Surrogate-model predictions

| compound | functional | remark | work of interfacial separation [J/m2] |
|---|---|---|---|
| Fm-3m Ni(100) on Pm-3m Pd3Sn(100) | estimated r2SCAN+rVV10 | - | 3.9 |
| Pt(111)/VIr3(100) junction | estimated r2SCAN+rVV10 | - | 5.7 |
| TiTc(100)/SrTiO3(100) junction | estimated r2SCAN+rVV10 | this method failed a lab check: work of separation | 2.3 |
| Ti2C(111)/SnS2(0001) junction | estimated r2SCAN+rVV10 | this method failed a lab check: work of separation | 4.2 |
| Pt2Si3(0001)/YB12(111) junction | estimated r2SCAN+rVV10 | - | 3.1 |
| NiAs(10-11)/MgCN2(01-12) junction | estimated r2SCAN+rVV10 | this method failed a lab check: work of separation | 0.7 |
| CoSi(100)/Mo(100) junction | estimated r2SCAN+rVV10 | - | 4.9 |
| Fm-3m NbC(100) on I23 Bi12SiO20(100) | estimated r2SCAN+rVV10 | this method failed a lab check: work of separation | 1.4 |
| RhSi(111)/PtIn2(111) junction | estimated r2SCAN+rVV10 | - | 2.3 |
| NbAs(101)/Ba3P4(110) junction | estimated r2SCAN+rVV10 | this method failed a lab check: work of separation | 1.8 |
| Fm-3m LiF(100) on Fm-3m SrS(100) | estimated r2SCAN+rVV10 | - | 0.4 |
| Ag2BaGeS4(100)/Ga2Te5(100) junction | estimated r2SCAN+rVV10 | - | 0.6 |
| ScPd3(111)/rhombohedral LaAlO3(0001) junction | estimated r2SCAN+rVV10 | this method failed a lab check: work of separation | 1.6 |
| LaCd(110)/ScAl3(111) junction | estimated r2SCAN+rVV10 | - | 1.9 |
| P63/mmc Ta4AlC3(0001) on P4/mbm V3B2(110) | estimated r2SCAN+rVV10 | - | 5.8 |
| GaSb(100)/RbNdS2(10-14) junction | estimated r2SCAN+rVV10 | - | 0.6 |